{"compound": "Pb2NiRhF8", "space_group": "P2/m", "system": "at 300 K", "method": "ML-r²SCAN+U", "median τ of heat-carrying phonons [ps]": 2.5}
{"compound": "monoclinic CaZn₂O₃", "space_group": "Cc", "system": "at 300 kelvin", "method": "ML-r²SCAN", "median τ of heat-carrying phonons [ps]": 9}
{"compound": "tetragonal Ba₂SrCr₂O₆", "space_group": "I4/mmm", "system": "at 300 kelvin", "method": "ML-r²SCAN+U", "median τ of heat-carrying phonons [ps]": 11}
{"compound": "MnPS3", "space_group": "C2/m", "system": "at 300 K", "method": "ML-r²SCAN+rVV10", "median τ of heat-carrying phonons [ps]": 16}
{"compound": "LuAgSe2", "space_group": "P212121", "system": "at 300 K", "method": "ML-r²SCAN", "median τ of heat-carrying phonons [ps]": 14}
{"compound": "monoclinic BaSrCrO₄", "space_group": "P2₁/m", "system": "at 300 kelvin", "method": "ML-r²SCAN", "median τ of heat-carrying phonons [ps]": 1.6}
{"compound": "cubic SrMg₃F₈", "space_group": "Pm3̄m", "system": "at 300 kelvin", "method": "ML-r²SCAN", "median τ of heat-carrying phonons [ps]": 2.3}
{"compound": "VOF3", "space_group": "Aem2", "system": "at 300 K", "method": "ML-r²SCAN+rVV10", "median τ of heat-carrying phonons [ps]": 1.5}
{"compound": "hexagonal SrGa₂P₂", "space_group": "P6₃/mmc", "system": "at 300 kelvin", "method": "ML-r²SCAN", "median τ of heat-carrying phonons [ps]": 18}
{"compound": "CuS2O5", "space_group": "C2/c", "system": "at 300 K", "method": "ML-r²SCAN+rVV10", "median τ of heat-carrying phonons [ps]": 3.2}
{"compound": "tetragonal Ca₃ZnS₄", "space_group": "P4/mmm", "system": "at 300 kelvin", "method": "ML-r²SCAN+rVV10", "median τ of heat-carrying phonons [ps]": 3.1}
{"compound": "monoclinic Ba₂La(BO₃)₂Cl", "space_group": "P2₁/m", "system": "at 300 kelvin", "method": "ML-r²SCAN", "median τ of heat-carrying phonons [ps]": 5}
{"compound": "triclinic CdIn₂Te₂Se₂", "space_group": "P1", "system": "at 300 kelvin", "method": "ML-r²SCAN+rVV10", "median τ of heat-carrying phonons [ps]": 41}
{"compound": "rhombohedral CoSi₃O₈", "space_group": "R3̄m", "system": "at 300 kelvin", "method": "ML-r²SCAN+rVV10", "median τ of heat-carrying phonons [ps]": 9}
{"compound": "CsBe5SnAs4P", "space_group": "Fm-3m", "system": "at 300 K", "method": "ML-r²SCAN", "median τ of heat-carrying phonons [ps]": 12}
{"compound": "hexagonal La₃MnGaS₇", "space_group": "P6₃", "system": "at 300 kelvin", "method": "ML-r²SCAN", "median τ of heat-carrying phonons [ps]": 16}
{"compound": "orthorhombic Ac₂AlIrO₈", "space_group": "Cmmm", "system": "at 300 kelvin", "method": "ML-r²SCAN", "median τ of heat-carrying phonons [ps]": 10}
{"compound": "orthorhombic AlIn₁₀Cu₂As₃Se₁₃", "space_group": "Fdd2", "system": "at 300 kelvin", "method": "ML-r²SCAN", "median τ of heat-carrying phonons [ps]": 32}
{"compound": "trigonal CaSiSeO₆", "space_group": "P312", "system": "at 300 kelvin", "method": "ML-r²SCAN", "median τ of heat-carrying phonons [ps]": 9}
{"compound": "monoclinic La₂MgSnO₆", "space_group": "P2₁/c", "system": "at 300 kelvin", "method": "ML-r²SCAN", "median τ of heat-carrying phonons [ps]": 18}
{"compound": "tetragonal Mg₃HgSe₄", "space_group": "P4̄m2", "system": "at 300 kelvin", "method": "ML-r²SCAN+rVV10", "median τ of heat-carrying phonons [ps]": 7}
{"compound": "InSi4BP2", "space_group": "I4mm", "system": "at 300 K", "method": "ML-r²SCAN+rVV10", "median τ of heat-carrying phonons [ps]": 49}
{"compound": "tetragonal AgAu₅Se₈", "space_group": "P4̄2m", "system": "at 300 kelvin", "method": "ML-r²SCAN+rVV10", "median τ of heat-carrying phonons [ps]": 23}
{"compound": "trigonal Fe₃NiTa₂O₉", "space_group": "P3̄m1", "system": "at 300 kelvin", "method": "ML-r²SCAN+U", "median τ of heat-carrying phonons [ps]": 9}